# Neural-network predictions (not simulated directly)

Formula & Functional & Interface dipole (ID) [eV] \\
\hline
CaMgC$_2$O$_6$(10$\bar{1}$4) [R$\bar{3}$]/RbDyO$_2$(10$\bar{1}$4) [R$\bar{3}$m] stack, lattice match 2 & ML-r2SCAN+rVV10 & 1.56 \\
F-43m BeS(110) on Pmn21 Cu2HgSiS4(010) & ML-r2SCAN+rVV10 & 0.08 \\
Ca$_3$WO$_6$(010) [P2$_1$/c]/NaYS$_2$(10$\bar{1}$4) [R$\bar{3}$m] stack, lattice match 4 & ML-r2SCAN+rVV10 & -0.17 \\
ZnTe(110) [F$\bar{4}$3m]/GaAs(110) [F$\bar{4}$3m] stack & ML-r2SCAN+rVV10 & -0.12 \\
Fm-3m ErSb(100) on Fm-3m TiO2(111) & ML-r2SCAN+rVV10 & -0.51 \\
RuO$_2$(110) [P4$_2$/mnm]/GaSb(110) [F$\bar{4}$3m] stack & ML-r2SCAN+rVV10 & 1.08 \\
YH$_2$(110) [Fm$\bar{3}$m]/Cd$_2$GeAs$_4$(001) [Pnma] stack & ML-r2SCAN+rVV10 & -2.69 \\
BeF$_2$(10$\bar{1}$1) [P3$_1$21]/Rb$_2$S$_3$(010) [Cmc2$_1$] stack & ML-r2SCAN+rVV10 & 2.10 \\
Fm-3m GeTe(100) on Pmmm KAuO2(010) & ML-r2SCAN+rVV10 & 1.28 \\
P63/mmc ScAl3C3(0001) on P42/nmc ZrO2(001) & ML-r2SCAN+rVV10 & -1.56 \\
Pd(111) [Fm$\bar{3}$m]/CuAlS$_2$(101) [I$\bar{4}$2d] stack & ML-r2SCAN+rVV10 & 0.16 \\
Fm-3m MgSe(100) on P63/mmc GaSe(0001) & ML-r2SCAN+rVV10 & 0.06 \\
Ag$_2$ZnSnS$_4$(110) [I$\bar{4}$2m]/SnO(001) [P4/nmm] stack & ML-r2SCAN+rVV10 & 1.21 \\
Mg$_3$Sb$_2$(0001) [P$\bar{3}$m1]/SiC(110) [F$\bar{4}$3m] stack, lattice match 3 & ML-r2SCAN+rVV10 & -1.84 \\
Sr$_2$TiO$_4$(001) [I4/mmm]/Cu$_2$CdSnS$_4$(001) [I$\bar{4}$2m] stack & ML-r2SCAN+rVV10 & -1.80 \\
In$_6$S$_7$(001) [P2$_1$/m]/InGaSb$_2$(100) [P$\bar{4}$m2] [zincblende (110)] stack & ML-r2SCAN+rVV10 & 0.53 \\
CaO(100) [Fm$\bar{3}$m]/MgSiN$_2$(010) [Pna2$_1$] stack & ML-r2SCAN+rVV10 & -2.41 \\
NdPdBi(100) [F$\bar{4}$3m]/CaSc$_2$O$_4$(101) [Pnma] stack & ML-r2SCAN+rVV10 & 0.88 \\
R-3m Bi(01-12) on P42/nmc ZrO2(100), fit 2 & ML-r2SCAN+rVV10 & 0.19 \\
HfZrO$_4$(001) [P$\bar{1}$] [baddeleyite (001)]/GaSe(0001) [P6$_3$/mmc] stack & ML-r2SCAN+rVV10 & 0.33 \\
Cmcm KCuO2(110) on R-3m RbNdS2(10-14) & ML-r2SCAN+rVV10 & -1.58 \\
NaCl(100) [Fm$\bar{3}$m]/TaON(111) [P2$_1$/c] stack & ML-r2SCAN+rVV10 & -0.97 \\
Amm2 BaTiO3(010) on Fm-3m UN2(110) & ML-r2SCAN+rVV10 & 0.25 \\
AlF$_3$(0001) [R$\bar{3}$c]/CsPbBr$_3$(010) [Pnma] stack & ML-r2SCAN+rVV10 & 2.10 \\